crystal & symmetry & theory & resistivity–mean free path product along the best axis [×10⁻¹⁶ Ω m²] \\
\hline
La2ZnAg3Al4 & P-4m2 & ML-r2SCAN & 12.4 \\
BC3Sc3 & Cmcm & ML-r2SCAN & 33.9 \\
Co6AgCr & P-6m2 & ML-r2SCAN & 9.9 \\
Ag4Ba2BiNi3 & P-4m2 & ML-r2SCAN & 19.1 \\
Ag3AlSr4 & Pmm2 & ML-r2SCAN & 15.4 \\
MnCo4Sn5 & P4/mmm & ML-r2SCAN & 17.3 \\
TiMn2IrC & P4/mmm & ML-r2SCAN & 14.6 \\
Ag9Sn3Ti4 & Amm2 & ML-r2SCAN & 26.2 \\
Ag4Ba2Ga3Zn & P-4m2 & ML-r2SCAN & 13.3 \\
Bi2Sn6Y & P-62m & ML-r2SCAN & 15.0 \\
Cr14VW & Cmmm & ML-r2SCAN & 21.3 \\
MgSn6Sr & Amm2 & ML-r2SCAN & 14.8 \\
Ag5CaSn2 & Immm & ML-r2SCAN & 13.5 \\
CoCr26GaVW6 & Fmm2 & ML-r2SCAN & 24.6 \\
Mn2Ni3Sr & P6/mmm & ML-r2SCAN & 12.1 \\
Al2PtZn & P-62m & ML-r2SCAN & 11.6 \\
Ba8InPt2Rh & P2/m & ML-r2SCAN & 44.7 \\
CoNNiSnSr & Cmcm & ML-r2SCAN & 20.6 \\
Mo2Zn & P-3m1 & ML-r2SCAN & 10.4 \\
In3SeTe2 & I4/mmm & ML-r²SCAN+rVV10 & 13.0 \\
Sc3Zr2 & C2/c & ML-r2SCAN & 16.5 \\
Au3La2SnZn4 & P-4m2 & ML-r2SCAN & 11.3 \\
Ca6Y2Pt2Rh & P3m1 & ML-r2SCAN & 29.2 \\
Pt8Au2Ge & C2/m & ML-r2SCAN & 12.2 \\